Calculated results with some random noise added

We ran approximate DFT (r2SCAN) on migration of the Be interstitial in rutile SnO2 (doubly positive) and found that its E_m along [0 0 1] is 0.54 eV.